Ge(111) covered by AlGaAs₂(100) [zincblende (110)]; ML-r2SCAN+rVV10; minimum distance across the interface d_min 2.44 Å
SrP(101̄0) on a NaCl(110) substrate; ML-r2SCAN+rVV10 with HSE06 band edges; band offset CBM(SrP) − CBM(NaCl) -0.75 eV
Rb₃BiF₆ (space group P2₁/c); ML-r2SCAN shifted to the HSE06 gap with spin–orbit coupling; optical absorption edge at 1 μm⁻¹ (direct transitions only) 5.66 eV
BaAl₂P₂O₇ (space group R32); ML-r2SCAN; max. thickness-mode k² 1.01 %
Pd₂AuGe₄ (space group R3̄m); ML-r2SCAN; spectral width of the indefinite-permittivity range 0.000 eV
Ir2HfS6 (space group C2/m); ML-r2SCAN+rVV10; net magnetization 0.000 μB per atom
Cu3Ca2O5 (space group Pmmm); ML-r2SCAN+U; maximum local magnetic moment 0.53 Bohr magnetons
YCo2GeP (space group I4mm); ML-r2SCAN; average sound velocity 4.00 km s⁻¹